Estimates from a network trained on simulations for real and hypothetical materials (not simulated directly).

CaNa6F12 (space group No. 1) by ML-r2SCAN => vibrational contribution to the free energy at 1000 K -329 meV per atom
BaAgBiS3 (space group No. 11) by ML-r2SCAN => vibrational contribution to the free energy at 1000 K -468 meV per atom
La2O2(O2) (space group No. 186) by ML-r2SCAN => vibrational contribution to the free energy at 1000 K -293 meV per atom
SrCuScTe2As (space group Cmcm) by ML-r2SCAN+rVV10 => vibrational contribution to the free energy at 1000 K -470 meV per atom
Fr8Ra4Sr4SnBi7 (space group Pnma) by ML-r2SCAN+rVV10 => vibrational contribution to the free energy at 1000 K -648 meV per atom
Ga2SiS5 (space group No. 1) by ML-r2SCAN+rVV10 => vibrational contribution to the free energy at 1000 K -306 meV per atom
Ge3Te4 (space group No. 166) by ML-r2SCAN+rVV10 => vibrational contribution to the free energy at 1000 K -516 meV per atom
Ba3AlN3 (space group No. 176) by ML-r2SCAN => vibrational contribution to the free energy at 1000 K -349 meV per atom
NiZnO2 (space group No. 31) by ML-r2SCAN => vibrational contribution to the free energy at 1000 K -233 meV per atom
Ge3H30C18NCl7O8 (space group No. 72) by ML-r2SCAN => vibrational contribution to the free energy at 1000 K -3 meV per atom
SrP (space group No. 61) by ML-r2SCAN+rVV10 => vibrational contribution to the free energy at 1000 K -395 meV per atom
Fr2CoO3 (space group No. 64) by ML-r2SCAN+U => vibrational contribution to the free energy at 1000 K -389 meV per atom
Li3MnAl3O7 (space group No. 4) by ML-r2SCAN+U => vibrational contribution to the free energy at 1000 K -147 meV per atom
Mg3Si12Sn3P16 (space group Pbca) by ML-r2SCAN => vibrational contribution to the free energy at 1000 K -268 meV per atom
Mg6TiO8 (space group Fm-3m) by ML-r2SCAN+U => vibrational contribution to the free energy at 1000 K -158 meV per atom
Ba6Y3Zn4Ga6Cu (space group No. 63) by ML-r2SCAN => vibrational contribution to the free energy at 1000 K -513 meV per atom
CrMoAsO6 (space group P42nm) by ML-r2SCAN+U => vibrational contribution to the free energy at 1000 K -153 meV per atom
rubidium permanganate (space group No. 62) by ML-r2SCAN => vibrational contribution to the free energy at 1000 K -303 meV per atom
Ti3Zr (space group No. 225) by ML-r2SCAN => vibrational contribution to the free energy at 1000 K -409 meV per atom
Sm2CoSbO6 (space group No. 148) by ML-r2SCAN+U => vibrational contribution to the free energy at 1000 K -258 meV per atom
H28C19N4O19 (space group No. 2) by ML-r2SCAN => vibrational contribution to the free energy at 1000 K 33 meV per atom
Mn2ZnGe (space group No. 123) by ML-r2SCAN => vibrational contribution to the free energy at 1000 K -380 meV per atom
WNi3P4 (space group No. 11) by ML-r2SCAN => vibrational contribution to the free energy at 1000 K -288 meV per atom
MnV3S8 (space group No. 8) by ML-r2SCAN+U => vibrational contribution to the free energy at 1000 K -284 meV per atom